ML estimates for real and hypothetical materials

[ML-r2SCAN] amorphous La-Mg-O (cation ratio La:Mg = 85:15) (remark: a learned potential made the glass): zero-frequency dielectric constant = 25.6
[ML-r²SCAN+rVV10 with HSE06 band edges] P21/m V2O5(001) on Pnma Ba3GeO(010): valence band offset ΔE_v (positive if lower in Ba₃GeO) = -2.47 eV
[ML-HSE06] orthorhombic BaPdO₂ in Cmcm, No. 63: E_f = -1.68 eV atom⁻¹
[an ML model of a dielectric-dependent hybrid+SOC] LaScO₃/BaSnO₃ interface on KNbO₃(001) (remark: this method failed a lab check): valence band offset ΔE_v (positive if lower in BaSnO₃) = 0.65 eV
[ML-r²SCAN+rVV10 with HSE06 band edges] ScNbO₄(110) deposited on CuAlS₂(110): valence band offset ΔE_v (positive if lower in CuAlS₂) = -3.00 eV
[ML-r2SCAN] LaPt₂/GaP(110): interface energy per unit area = 0.38 J/m2
[ML-r²SCAN+rVV10] monoclinic NaIn₅I₆ in C2/m, No. 12: effective mass of a hole (m*_h) = 0.36 mₑ
[ML-HSE06] orthorhombic CaMgTa₄P₄Se₂₂ in Pnma, No. 62: electronic contribution to the dielectric constant = 6.61
[ML-r2SCAN] TiPt8 on InAlAs2(110): interface energy per unit area = 0.03 J/m2
[ML-r2SCAN] Sc7TiB16 in P6/mmm: predicted energy gap = 0.00 eV
[ML-r²SCAN+rVV10] triclinic C₂₆H₂₄Br₂CoN₄O₈ in P-1, No. 2: effective mass of electrons = 8.9 mₑ
[ML-r²SCAN with HSE06's shift] amorphous Y48Hf42Nb10 oxide (remark: a learned potential made the glass; this method failed a lab check): predicted optical band gap (Tauc) = 4.63 eV